Calculated results with some random noise added

approximate HSE06 hybrid DFT run on m-hafnium dioxide, Sn_Hf-H_i complex finished: E_bind (Sn_Hf (q = 0) + H_i (q = -1) → (Sn_Hf–H_i) (q = -1), positive if bound) = 0.45 eV
approximate HSE06 hybrid DFT run on α-aluminium oxide, Ge_Al-Si_Al complex finished: E_bind (Fermi energy at the valence band edge, positive if bound) = -0.67 eV
approximate HSE06 hybrid DFT run on ordered Hf0.5Zr0.5O2 (Pc, no. 7), C_O-C_O complex, ordered alloy (remark: a level of C_O–C_O may be missing) finished: E_bind (C_O (q = -2) + C_O (q = -2) → (C_O–C_O) (q = -4), positive if bound) = -0.72 eV
approximate HSE06 hybrid DFT run on monoclinic gallia, V_O finished: E_CBM - E(+2/0) = 2.28 eV
approximate HSE06 hybrid DFT run on aluminium nitride, V_Al (remark: v_Al can rearrange into a lower defect) finished: E_CBM - E(0/−1) = 3.87 eV
approximate HSE06 hybrid DFT run on alpha-quartz silicon dioxide (P3221, no. 154), Hf_Si-Zr_Si complex finished: E_bind (Fermi energy at the valence band edge, positive if bound) = 0.59 eV
approximate HSE06 hybrid DFT run on gallium(III) arsenide, In_Ga-N_As complex finished: E_bind (Fermi energy at mid-gap, positive if bound) = 0.2 eV
approximate HSE06 hybrid DFT run on gallium(III) nitride, Ga_i finished: E(+2/+1) - E_VBM = 2.55 eV